{"formula": "orthorhombic Bi2O2S(011)/hexagonal BeO(10-10)", "xc": "ML-r2SCAN+rVV10 with HSE06 band edges", "valence band offset ΔEv (positive if lower in BeO) [eV]": 2.6}
{"formula": "rhombohedral Sr3P2O8(0001)/cubic Y2O3(110)", "xc": "ML-r2SCAN+rVV10 with HSE06 band edges", "valence band offset ΔEv (positive if lower in Y2O3) [eV]": -0.7}
{"formula": "Fm-3m NaBr(100) on R-3m La2GeI2(0001)", "xc": "ML-r2SCAN+rVV10 with HSE06 band edges", "valence band offset ΔEv (positive if lower in La2GeI2) [eV]": -1.7}
{"formula": "hexagonal Al5C3N(0001)/cubic LaN(100)", "xc": "ML-r2SCAN+rVV10 with HSE06 band edges", "valence band offset ΔEv (positive if lower in LaN) [eV]": -0.2}
{"formula": "perovskite CaSnO3(010)/hexagonal MoSe2(0001)", "xc": "ML-r2SCAN+rVV10 with HSE06 band edges", "valence band offset ΔEv (positive if lower in MoSe2) [eV]": -1.6}
{"formula": "rhombohedral BaTiO3(11-20)/cubic BaZrO3(110)", "xc": "ML-r2SCAN+rVV10 with HSE06 band edges", "valence band offset ΔEv (positive if lower in BaZrO3) [eV]": 0.1}
{"formula": "P63/m Si3N4(10-10) on Pnnm InS(010)", "xc": "ML-r2SCAN+rVV10 with HSE06 band edges", "valence band offset ΔEv (positive if lower in InS) [eV]": -1.1}
{"formula": "orthorhombic Li2PdO2(001)/PbFCl-type NdSF(001)", "xc": "ML-r2SCAN+rVV10 with HSE06 band edges", "remark": "4f levels left out", "valence band offset ΔEv (positive if lower in NdSF) [eV]": 0.8}
{"formula": "Fm-3m Ar(111) on R-3m Tl2O(0001)", "xc": "ML-r2SCAN+rVV10 with HSE06 band edges", "valence band offset ΔEv (positive if lower in Tl2O) [eV]": -6.0}
{"formula": "hexagonal GaN(11-20)/rhombohedral La4Ti3O12(10-14)", "xc": "ML-r2SCAN+rVV10 with HSE06 band edges", "valence band offset ΔEv (positive if lower in La4Ti3O12) [eV]": 1.3}
{"formula": "I4/mmm Rb2HgO2(001) on R-3c Cr2O3(10-11), fit 2", "xc": "ML-r2SCAN+rVV10 with HSE06 band edges", "valence band offset ΔEv (positive if lower in Cr2O3) [eV]": 0.0}
{"formula": "trigonal Tm2O2S(0001)/cubic GaAs(100)", "xc": "ML-r2SCAN+rVV10 with HSE06 band edges", "remark": "4f levels left out", "valence band offset ΔEv (positive if lower in GaAs) [eV]": -2.1}